# Approximate values from a learned model for possibly hypothetical materials

When TiZnLi₂O₄ [Imma] is calculated with ML-r²SCAN+U, the estimated least direct gap is 2.61 eV.
When AlAgP₂S₆ [Fdd2] is calculated with ML-r²SCAN+rVV10, the estimated least direct gap is 2.57 eV.
We ran ML-HSE06 hybrid DFT on Cd₃Cl₂ [Fddd] and found that its estimated least direct gap is 1.43 eV.
When TiTlK₂Cl₆ [P1̄] is calculated with ML-HSE06 hybrid DFT, the estimated least direct gap is 2.82 eV.
We ran ML-r²SCAN+rVV10 on C₁₈H₁₆N₄Ir [P1] and found that its estimated least direct gap is 1.30 eV.
We ran ML-HSE06 hybrid DFT on InMg₂BiO₆ [R3] and found that its estimated least direct gap is 2.74 eV.
We ran ML-r2SCAN meta-GGA on Rb₂HfSiPb₃O₁₁ [P6₃/mcm] and found that its estimated least direct gap is 1.79 eV.
We ran ML-HSE06 hybrid DFT on Hf2TeS6 [C2/m] and found that its estimated least direct gap is 2.00 eV.